Estimates, from a fitted model

Columns: ML-estimated bandgap [eV]; ML-estimated formation enthalpy per atom [eV atom⁻¹]; ML-estimated volume per atom [Å³]
Al2Ba3P4 | 1.8, -1.2, 28
Hg0.3Zn0.7S | 2.3, -0.76, 21
Br4CO12Sr (P1) | 4.9, -0.52, 15.5
Sr2Co0.2Zn0.8Ag2Se2O2 | 1.6, -1.6, 18.4
InAs0.41P0.59 | 0.9, -0.34, 26
Ga2GePbSe5.7Te0.3 | 1.9, -0.56, 26
CoSb2S3I1.98Br0.02 | 1.7, -0.34, 27
ClMnS2Tb | 2.4, -1.9, 22
CaMg2P3Br6N5 | 4.7, -1.2, 22
Cs2NiGe3Se8 | 1.6, -0.67, 30
Cu2GeNiSe4 | 1.1, -0.31, 21
Ca0.16Ba1.84CoWO6 | 2.5, -2.7, 13.2
FeNaO6S2 | 3.3, -1.6, 12.8
Rb2TiCuS4 | 2.1, -1.3, 27
Ag2HgS4Sn | 1.4, -0.30, 24
LiMnO5V | 1.5, -2.2, 11.0
AgAl0.48Ga0.52Te2 | 1.7, -0.38, 30
B2Ba2GeO7 | 5.3, -2.9, 13.1
Cl6Li2W | 2.0, -1.5, 22
Ba2FeS6Ta | 0.72, -1.6, 24
Mg0.53Zn0.47Ga2O4 | 4.8, -2.4, 10.4
SrTe4Y2 | 1.6, -1.7, 34
GdAl3Bi0.03B3.97O12 | 6.8, -3.2, 9.0
PPd0.15SeBr0.85 | 1.8, -0.29, 27
Al4NiSb4O | 0.52, -0.62, 23
Fe0.3Sc0.7N0.87O0.1 | 1.1, -1.7, 11.6
BaBi2O4 | 3.0, -1.8, 19.1
Li8N2S | 2.8, -0.73, 11.1
As1.99Sb0.01Rh | 1.1, -0.50, 17.2
BCl2Mg2NaO3 | 7.1, -2.6, 17.5
As5In6Sb | 0.23, -0.26, 29
Lu0.34Ho0.66PO4 | 8.3, -3.4, 11.9